Learned estimates of DFT results for possibly hypothetical materials:

## tetragonal HfIrGe [#139]
ML-r2SCAN meta-GGA results
remark: without LO-TO splitting
highest optical phonon frequency at Γ: 240 cm⁻¹

## H10C12N2ClO [Pc]
ML-HSE06 hybrid DFT results
estimated energy gap: 2.76 eV

## orthorhombic Mo2InSi3B24 [#31]
ML-r2SCAN meta-GGA results
shear elastic modulus: 151 GPa

## orthorhombic U3Sn3Te2S [#65]
ML-r2SCAN meta-GGA results
B0: 62 GPa